{"compound": "interface of Sr₀.₅Ca₀.₅Zr₀.₅Ti₀.₅O₃ with PbTiO₃ on a (001) SrTiO₃ substrate", "method": "an ML model of a dielectric-dependent hybrid + spin-orbit coupling", "remark": "this method failed a lab check", "conduction band offset ΔEc (positive if lower in Sr₀.₅Ca₀.₅Zr₀.₅Ti₀.₅O₃) [eV]": -0.9}
{"compound": "interface of β-AlIn₀.₅Ga₀.₅O₃ with β-In₀.₂₅Ga₁.₇₅O₃ on a (010) β-Al₀.₅In₀.₂₅Ga₁.₂₅O₃ substrate", "method": "an ML model of a dielectric-dependent hybrid + spin-orbit coupling", "remark": "this method failed a lab check", "conduction band offset ΔEc (positive if lower in β-AlIn₀.₅Ga₀.₅O₃) [eV]": -0.3}
{"compound": "interface of β-Al₁.₅In₀.₅O₃ with β-Al₀.₂₅In₀.₂₅Ga₁.₅O₃ on a (001) β-Al₁.₅Ga₀.₅O₃ substrate", "method": "an ML model of a dielectric-dependent hybrid + spin-orbit coupling", "remark": "this method failed a lab check", "conduction band offset ΔEc (positive if lower in β-Al₁.₅In₀.₅O₃) [eV]": -0.8}
{"compound": "interface of LaIn₀.₅Y₀.₅O₃ with Y₀.₅Bi₀.₅Sc₀.₂₅In₀.₇₅O₃ on a (001) KNbO₃ substrate", "method": "an ML model of a dielectric-dependent hybrid + spin-orbit coupling", "remark": "this method failed a lab check", "conduction band offset ΔEc (positive if lower in LaIn₀.₅Y₀.₅O₃) [eV]": -1.3}
{"compound": "interface of Sr₀.₅Pb₀.₅Zr₀.₅Sn₀.₅O₃ with Sr₀.₅Pb₀.₅Zr₀.₇₅Ti₀.₂₅O₃ on a (001) Ba₀.₅Pb₀.₅Hf₀.₅Ti₀.₅O₃ substrate", "method": "an ML model of a dielectric-dependent hybrid + spin-orbit coupling", "remark": "this method failed a lab check", "conduction band offset ΔEc (positive if lower in Sr₀.₅Pb₀.₅Zr₀.₅Sn₀.₅O₃) [eV]": -0.6}
{"compound": "interface of Sr₀.₅Pb₀.₅Sn₀.₅Ti₀.₅O₃ with K₀.₅Ag₀.₅NbO₃ on a (001) PbHf₀.₂₅Sn₀.₇₅O₃ substrate", "method": "an ML model of a dielectric-dependent hybrid + spin-orbit coupling", "remark": "this method failed a lab check", "conduction band offset ΔEc (positive if lower in Sr₀.₅Pb₀.₅Sn₀.₅Ti₀.₅O₃) [eV]": -1.5}
{"compound": "interface of La₀.₅Bi₀.₅Al₀.₇₅In₀.₂₅O₃ with LaSc₀.₅In₀.₅O₃ on a (001) YScO₃ substrate", "method": "an ML model of a dielectric-dependent hybrid + spin-orbit coupling", "remark": "this method failed a lab check", "conduction band offset ΔEc (positive if lower in La₀.₅Bi₀.₅Al₀.₇₅In₀.₂₅O₃) [eV]": 2.0}
{"compound": "β-In0.5Ga1.5O3/β-Ga2O3 on β-Al0.25In0.5Ga1.25O3(010)", "method": "an ML model of a dielectric-dependent hybrid + spin-orbit coupling", "remark": "this method failed a lab check", "conduction band offset ΔEc (positive if lower in β-In₀.₅Ga₁.₅O₃) [eV]": 0.3}
{"compound": "interface of β-Ga₂O₃ with β-Al₁.₂₅Ga₀.₇₅O₃ on a (010) β-Al₀.₇₅In₀.₅Ga₀.₇₅O₃ substrate", "method": "an ML model of a dielectric-dependent hybrid + spin-orbit coupling", "remark": "this method failed a lab check", "conduction band offset ΔEc (positive if lower in β-Ga₂O₃) [eV]": 1.2}
{"compound": "interface of BaSn₀.₅Ti₀.₅O₃ with NaSbO₃ on a (001) KTaO₃ substrate", "method": "an ML model of a dielectric-dependent hybrid + spin-orbit coupling", "remark": "this method failed a lab check", "conduction band offset ΔEc (positive if lower in BaSn₀.₅Ti₀.₅O₃) [eV]": -2.6}
{"compound": "interface of PbZrO₃ with KNbO₃ on a (001) BaZrO₃ substrate", "method": "an ML model of a dielectric-dependent hybrid + spin-orbit coupling", "remark": "this method failed a lab check", "conduction band offset ΔEc (positive if lower in PbZrO₃) [eV]": -1.3}
{"compound": "interface of KNbO₃ with Ba₀.₅Pb₀.₅HfO₃ on a (001) SrTiO₃ substrate", "method": "an ML model of a dielectric-dependent hybrid + spin-orbit coupling", "remark": "this method failed a lab check", "conduction band offset ΔEc (positive if lower in KNbO₃) [eV]": 1.5}
{"compound": "interface of LaGa₀.₂₅Sc₀.₇₅O₃ with KTaO₃ on a (001) KTaO₃ substrate", "method": "an ML model of a dielectric-dependent hybrid + spin-orbit coupling", "remark": "this method failed a lab check", "conduction band offset ΔEc (positive if lower in LaGa₀.₂₅Sc₀.₇₅O₃) [eV]": -2.8}
{"compound": "CaSnO3/PbSnO3 on La0.5Y0.5ScO3(001)", "method": "an ML model of a dielectric-dependent hybrid + spin-orbit coupling", "remark": "this method failed a lab check", "conduction band offset ΔEc (positive if lower in CaSnO₃) [eV]": -0.4}
{"compound": "interface of β-Al₀.₇₅Ga₁.₂₅O₃ with β-AlGaO₃ on a (010) β-Ga₂O₃ substrate", "method": "an ML model of a dielectric-dependent hybrid + spin-orbit coupling", "remark": "this method failed a lab check", "conduction band offset ΔEc (positive if lower in β-Al₀.₇₅Ga₁.₂₅O₃) [eV]": 0.3}
{"compound": "interface of KNb₀.₇₅Sb₀.₂₅O₃ with BiGa₀.₇₅In₀.₂₅O₃ on a (001) Ba₀.₅Pb₀.₅SnO₃ substrate", "method": "an ML model of a dielectric-dependent hybrid + spin-orbit coupling", "remark": "this method failed a lab check", "conduction band offset ΔEc (positive if lower in KNb₀.₇₅Sb₀.₂₅O₃) [eV]": 0.8}